Compound  Symmetry  System  Method  Result
PdPt2Zn  P4/mmm, #123  -  ML-DFT-r2SCAN  predicted energy gap including spin-orbit interaction 0.00 eV
CsMg2Ta3O10  P4/mmm, #123  -  ML-r²SCAN shifted to the HSE06 gap  linear absorption coefficient (direct transitions, 589 nm) 0.0 per μm
ordered Hf0.5Zr0.5CoSb  Pm, #6  at a temperature of 300 K  ML-r²SCAN+rVV10  four-phonon percentage of the total scattering rate of heat-carrying phonons 3.22
C7H5N3O6  P-1, #2  -  ML-r²SCAN+rVV10 shifted to the HSE06 gap  direct-transition absorption onset at α = 1 × 10⁴ cm⁻¹ 3.59 eV
IrTa3O9  P-1, #2  -  ML-DFT-r2SCAN  below-gap reflectance 0.181
NaZnAsO4 (sodium zinc arsenate)  P21/c, #14  -  ML-DFT-r2SCAN  αe 2.38
film of Bi (0001) on YF3 (001) (β-YF3 type)  -  -  ML-r²SCAN+rVV10  metal–substrate distance 2.53 Å
TiCu2  P6/mmm, #191  -  ML-DFT-r2SCAN  transverse elastic wave velocity vt 2.93 km/s